## CdZnS2 [Pmn21]
ML-r2SCAN and r2SCAN+rVV10 results
high-frequency dielectric constant ε∞: 5.49

## amorphous Al0.65Si0.35O0.638N0.691
ML-r2SCAN with HSE06's shift results
remark: a learned potential made the glass; this method failed a lab check
estimated Tauc optical gap: 4.74 eV

## TiSe2/1L arsenene contact
ML-r2SCAN+rVV10 results
work of adhesion W_adh for rigid separation: 0.27 J/m²

## Pm-3m HoTl(100) on I-42m Cu2CdGeTe4(103), fit 2
ML-r2SCAN+rVV10 with HSE06 band edges results
remark: this method failed a lab check; 4f levels left out
Ec − EF at the interface: 0.19 eV

## tetragonal zirconium gallium tantalum oxide ZrGaTaO6 [P4_2nm, no. 102]
ML-r2SCAN+U results
electron effective mass m*: 1.30 m_e

## monoclinic indium tungsten oxide In4WO5 [P2_1/c, no. 14]
ML-r2SCAN+rVV10 results
bare plasma frequency ωpl: 2.53 eV

## monoclinic lanthanum yttrium hafnium nitride La2Y5Hf6N15 [Cm, no. 8]
ML-hybrid DFT (HSE06) results
estimated band gap Eg: 1.33 eV

## hexagonal strontium indium phosphide SrIn2P2 [P6_3/mmc, no. 194], phosphorus-site sulfur, in the growth that favours it most
ML-r2SCAN+rVV10 with HSE06 band edges results
remark: further charges may be stable
defect formation energy at mid-gap: 1.44 eV

## Mo3Te3Br [R-3]
ML-DFT (r2SCAN) results
formation energy from the elements: -0.39 eV per atom

## amorphous (SiO2)0.649(B2O3)0.304(Li2O)0.047
ML-DFT (r2SCAN) results
remark: a learned potential made the glass
static relative permittivity εr: 3.94

## (011)-oriented orthorhombic Ta7B4C4 surface [Immm, no. 71]
ML-r2SCAN+rVV10 results
WF: 4.13 eV

## Cu (111) on a LaInO3 (100) (orthorhombic perovskite structure) substrate
ML-r2SCAN+rVV10 with HSE06 band edges results
Ec − EF at the interface: 1.58 eV